Estimated by a model fitted to DFT

ML-predicted r2SCAN predicts that Se atom at an interstitial site carrying total charge +2 in monoclinic HfO2 has an activation energy for migration of 2.72 eV.

surrogate HSE06 gives the Cd_Zr substitutional defect next to Cd substituting for Zr in monoclinic ZrO2 a binding energy (positive if they attract) (Cd_Zr(-1) + Cd_Zr(0) → Cd_Zr–Cd_Zr(-1)) of 0.96 eV.

ML-estimated HSE06 predicts that the Br interstitial [+3] in Al2O3 (R-3c) (corundum) has a migration enthalpy of 2.7 eV.

ML-estimated r2SCAN predicts that Ge interstitial, q = 0 in cubic BN has a rate-limiting migration barrier of 1.75 eV.

ML-HSE06 gives a complex of substitutional aluminum on the zirconium sublattice and sodium in place of one zirconium atom in HfZrO4 (Pc) (an ordered alloy) (remark: shallow levels aren't counted) a E(-2/-4) − E_VBM of 2.07 eV.

ML-HSE06 predicts that the Ga_Si substitutional defect directly beside the Sn-on-Si substitution in 4H-SiC (P63mc) (remark: shallow levels aren't counted) has a 0/-1 charge-state transition energy above the VBM of 0.29 eV.

ML-estimated HSE06 predicts that the Fe interstitial directly beside a vacant Ge site in quartz-type GeO2 (remark: shallow levels aren't counted) has a thermodynamic -1/-2 level above the valence band of 3.98 eV.

ML-predicted HSE06 gives the Fe_Si-Sb_Si pair in β-Si3N4 (remark: shallow levels aren't counted) a -1/-3 level relative to the VBM of 4.55 eV.

estimated HSE06 gives the first-neighbour pair formed by the Al-on-Hf substitution and substitutional S on the O site in hafnon, HfSiO4 (remark: shallow levels aren't counted) a transition level above valence band (+3/+1) of 1.48 eV.

ML-predicted HSE06 gives the Na_Ga-Li_i complex in β-Ga2O3 (C2/m) (remark: shallow levels aren't counted) a location of ε(0/-1) above the valence band edge of 0.97 eV.

surrogate HSE06 predicts that the Na_Al-O_N complex in wurtzite AlN (remark: shallow levels aren't counted) has a thermodynamic +1/0 level above the valence band of 0.65 eV.

ML-predicted HSE06 predicts that an interstitial C atom and O substituting for Y side by side in bixbyite Y2O3 has a neutral-state association energy of 4.05 eV.

ML-estimated HSE06 gives a vacant phosphorus site beside a B_In substitution in zinc-blende InP (F-43m) a fixed-charge binding energy for B_In(0) + v_P(-1) → B_In–v_P(-1) of -0.11 eV.

ML-predicted HSE06 predicts that a vacancy left by a missing Ge atom with an extra Be atom between lattice sites as its nearest neighbour in diamond-cubic Ge (remark: shallow levels aren't counted) has a transition level below conduction band (-1/-2) of 0.43 eV.

ML-estimated r2SCAN predicts that Nb-site Pt with an adjacent Nb vacancy in bcc Nb has a migration barrier of 1.38 eV.

ML-estimated HSE06 predicts that W on the Ga site beside a Mn_Ga substitution in wurtzite GaN (remark: shallow levels aren't counted) has a position of the +1/0 level above the VBM of 2.44 eV.